Machine-learning estimates, not calculations

{"formula": "wurtzite ZnO", "sg": "P63mc", "case": "Zn_i defect and one Nb atom in place of a host Zn atom on neighbouring sites", "xc": "estimated HSE06", "binding energy (positive if they attract) (between neutral defects) [eV]": 0.14}
{"formula": "rhombohedral LaAlO3", "sg": "R-3c", "case": "complex of Sn substituting for Al and W on the La site", "xc": "ML-predicted HSE06", "binding energy associated with Sn_Al(+1) + W_La(+2) → Sn_Al–W_La(+3) [eV]": -0.07}
{"formula": "SiGe, ordered as zinc blende (the real alloy is random)", "case": "nearest-neighbor pair of P on the Si site and O replacing a Si atom", "xc": "ML-predicted HSE06", "charge-conserving binding energy for O_Si(-2) + P_Si(+1) → O_Si–P_Si(-1) [eV]": 0.97}
{"formula": "zinc-blende CdTe", "case": "Te vacancy next to interstitial O", "xc": "estimated HSE06", "binding energy for E_F pinned at the conduction band's bottom [eV]": 0.96}
{"formula": "hexagonal BN", "case": "I at a N site paired with Ta replacing a B atom", "xc": "ML-HSE06", "Fermi-level-dependent binding energy at the valence band's top [eV]": -1.63}
{"formula": "4H-SiC", "case": "nitrogen replacing a silicon atom beside gallium in place of one silicon atom", "xc": "estimated HSE06", "binding energy (positive if they attract) (Fermi level at the valence band's top) [eV]": 0.52}
{"formula": "diamond cubic Si", "case": "Pd on the Si site next to a F atom at an interstitial site", "xc": "estimated HSE06", "neutral complex dissociation energy [eV]": 1.34}
{"formula": "α-Al2O3", "sg": "R-3c", "case": "first-neighbour pair formed by a single Mn interstitial and In occupying one Al site", "xc": "ML-predicted HSE06", "energy lowering upon pairing, In_Al(-1) + Mn_i(-1) → In_Al–Mn_i(-2) [eV]": 0.83}
{"formula": "zinc-blende GaAs", "sg": "F-43m", "case": "Cl_As-Mg_Ga complex", "xc": "estimated HSE06", "binding energy with pair and constituents neutral [eV]": 1.98}
{"formula": "monoclinic HfO2", "case": "nearest-neighbor pair of a Ta_Hf substitution and Sc on the Hf site", "xc": "ML-predicted HSE06", "binding energy with pair and constituents neutral [eV]": 4.29}
{"formula": "diamond-cubic Ge", "case": "defect pair of substitutional tungsten and interstitial vanadium", "xc": "surrogate HSE06", "binding energy (positive if they attract) (Fermi level at the valence band's top) [eV]": -0.25}
{"formula": "β-Ga2O3", "sg": "C2/m", "case": "nearest-neighbor pair of Ni substituting for Ga and a Ge_Ga substitution", "xc": "estimated HSE06", "Fermi-level-dependent binding energy at mid-gap [eV]": 0.4}
{"formula": "wurtzite GaN", "case": "molybdenum atom occupying a gallium site beside arsenic on the nitrogen site", "xc": "surrogate HSE06", "binding energy for As_N(0) + Mo_Ga(0) → As_N–Mo_Ga(0) [eV]": 0.55}
{"formula": "HfZrO4", "sg": "Pc", "case": "nearest-neighbor pair of a Cd atom occupying a Zr site and C in place of one Zr atom, an ordered alloy", "xc": "ML-predicted HSE06", "binding energy at E_F = the host's own trapped hole's level [eV]": 0.96}
{"formula": "monoclinic ZrO2", "sg": "P21/c", "case": "Na_Zr-S_O complex", "xc": "ML-estimated HSE06", "binding energy, neutral complex from neutral partners [eV]": 4.4}
{"formula": "wurtzite BeO", "case": "Si_Be-V_O complex", "xc": "estimated HSE06", "E_B (neutral) [eV]": 2.44}